According to ML-DFT-r2SCAN, Al/Ti site exchange in α2-trititanium aluminide (charge: 0) has an energy required to interchange two atoms on nearby lattice sites of 1.0 eV.
At the ML-DFT-r2SCAN level, Mn/Sc site exchange in ScMn$_5$Zn$_2$NiS$_{12}$ [Cmce] (charge: 0) shows an energy required to interchange two atoms on nearby lattice sites of 0.1 eV.
According to ML-DFT-r2SCAN, Te/Zr site exchange in Zr$_9$Tl$_2$SiTe$_{15}$Se [P$\bar{6}$m2] (charge: 0) has an energy required to interchange two atoms on nearby lattice sites of 3.7 eV.
At the ML-DFT-r2SCAN level, B and Sn on each other's sites in Be2Cu2SnBSe6 [Pccm] (charge: 0) shows an energy required to interchange two atoms on nearby lattice sites of 2.6 eV.
According to ML-DFT-r2SCAN, N/S site exchange in Zr$_2$N$_2$S [P$\bar{3}$m1] (charge: 0) has an energy required to interchange two atoms on nearby lattice sites of 4.6 eV.
According to ML-DFT-r2SCAN, O/Gd site exchange in Ba$_3$Gd$_4$O$_9$ [C2] (charge: 0) has an energy required to interchange two atoms on nearby lattice sites of 7.7 eV.
According to ML-DFT-r2SCAN, Ca/Zr site exchange in CaZrGe$_2$O$_7$ [C2] (charge: 0) has an energy required to interchange two atoms on nearby lattice sites of 1.6 eV.
According to ML-r2SCAN+rVV10, W/Se site exchange in tungsten(IV) selenide (WSe$_2$) [P6$_3$/mmc] (charge: 0) has an energy required to interchange two atoms on nearby lattice sites of 9.5 eV.
At the ML-DFT-r2SCAN level, Rh/Sn site exchange in Rh$_3$Sn$_2$ [P$\bar{3}$m1] (charge: 0) shows an energy required to interchange two atoms on nearby lattice sites of 2.8 eV.
According to ML-DFT-r2SCAN, Si/Zn site exchange in Nd$_2$Zn$_6$Si$_3$ [P$\bar{6}$2m] (charge: 0) has an energy required to interchange two atoms on nearby lattice sites of 0.8 eV.
According to ML-DFT-r2SCAN, Pt/Pa site exchange in Pa$_3$Pt [P4$_2$/mcm] (charge: 0) has an energy required to interchange two atoms on nearby lattice sites of 1.8 eV.
According to ML-DFT-r2SCAN, Ag/Sb site exchange in BaAg$_4$Sb$_2$ [R$\bar{3}$m] (charge: 0) has an energy required to interchange two atoms on nearby lattice sites of 1.5 eV.